Surrogate-model predictions

compound  symmetry  system  functional  remark  result
InGaZnO4  P2/m  Hf on Ga's site next to Mg on Ga's site, an ordered alloy  estimated HSE  -  association energy (positive means attraction) for (Hf_Ga–Mg_Ga)^× from Hf_Ga^• + Mg_Ga′ 0.5 eV
wurtzite GaN  P63mc  Hf on Ga's site next to interstitial Li  surrogate HSE  -  association energy (positive means attraction) for Fermi energy at the valence band edge -0.39 eV
wurtzite ZnO  -  Sr–vacancy pair moving on the Zn sublattice, q=-2  ML-estimated r²SCAN  -  migration barrier 1.42 eV
monoclinic HfO2  P21/c  B on Hf's site next to Sc on Hf's site  ML-HSE  -  association energy (positive means attraction) for (B_Hf–Sc_Hf)′′ from B_Hf′ + Sc_Hf′ 0.01 eV
monoclinic Ga2O3  -  substitutional F on the O site adjacent to N at an interstitial site  ML-predicted HSE  -  association energy (positive means attraction) for (F_O–N_i)^× from F_O^• + N_i′ 1.13 eV
CaF2  Fm-3m  In on Ca's site next to a vacancy of Ca  ML-HSE  -  association energy (positive means attraction) for (In_Ca–V_Ca)′′′ from In_Ca′ + V_Ca′′ -0.63 eV
2H-WSe2  P63/mmc  Cl on Se's site next to interstitial Cr  surrogate HSE  -  association energy (positive means attraction) for Fermi energy at the conduction band edge 0.78 eV
rutile SnO2  P42/mnm  Ca on Sn's site next to interstitial Li  estimated HSE  -  association energy (positive means attraction) for (Ca_Sn–Li_i)′ from Ca_Sn′′ + Li_i^• 1.24 eV
rutile TiO2  -  substitutional Br on the O site adjacent to an O-on-Ti antisite  ML-HSE  -  association energy (positive means attraction) for neutral defects 1.88 eV
Si  Fd-3m  Hf migration by the vacancy mechanism, diamond-cubic, on Si's site, paired with a vacancy of Si, charge +1  ML-estimated r²SCAN  -  migration barrier 2.48 eV
θ-Al2O3  -  Mo diffusing interstitially, q=+1  estimated HSE  -  migration barrier 0.65 eV
alpha-quartz SiO2  P3221  Li on Si's site next to interstitial Na  ML-predicted HSE  -  association energy (positive means attraction) for (Li_Si–Na_i)^• from Li_Si^× + Na_i^• 1.27 eV
zinc-blende InP  F-43m  substitutional B on the In site adjacent to substitutional Ga on the P site  ML-estimated HSE  -  association energy (positive means attraction) for (B_In–Ga_P)′′ from B_In^× + Ga_P′′ 0.35 eV
zinc-blende GaAs  -  substitutional Ba on the Ga site adjacent to substitutional Si on the Ga site  ML-predicted HSE  -  association energy (positive means attraction) for Fermi energy at the conduction band edge 0.52 eV
ZrO2  P42/nmc  S migration by the interstitial mechanism, tetragonal, charge -2  ML-estimated r²SCAN  -  migration barrier 1.26 eV
zinc-blende GaSb  F-43m  substitutional N on the Sb site adjacent to substitutional Zr on the Ga site  ML-predicted HSE  shallow levels aren't counted  E(+/0) - E_VBM 0.6 eV
β-Si3N4  -  Zn diffusing interstitially, q=+2  ML-estimated HSE  -  migration barrier 0.07 eV
alpha-SnO  P4/nmm  Na on Sn's site next to Si on Sn's site  ML-predicted HSE  -  association energy (positive means attraction) for (Na_Sn–Si_Sn)′ from Na_Sn′ + Si_Sn^× 0.2 eV
BN  F-43m  O on N's site next to Sc on B's site  estimated HSE  shallow levels aren't counted  E(+/0) - E_VBM 4.85 eV
zinc-blende AlAs  -  substitutional Si on the Al site adjacent to Co at an interstitial site  ML-estimated HSE  shallow levels aren't counted  E(2+/+) - E_VBM 1.49 eV
4H-SiC  P63mc  Mn on Si's site next to Sn on Si's site  ML-HSE  -  association energy (positive means attraction) for (Mn_Si–Sn_Si)′ from Mn_Si′ + Sn_Si^× -0.02 eV
CdTe  F-43m  N migration by the interstitial mechanism, zinc-blende, charge -1  ML-predicted HSE  -  migration barrier 1.02 eV
α-quartz GeO2  P3121  Cl on O's site next to Mg on Ge's site  estimated HSE  -  association energy (positive means attraction) for (Cl_O–Mg_Ge)^• from Cl_O^• + Mg_Ge^× 1.6 eV
zinc-blende GaP  -  Au diffusing interstitially, q=-1  ML-r²SCAN  -  migration barrier 0.79 eV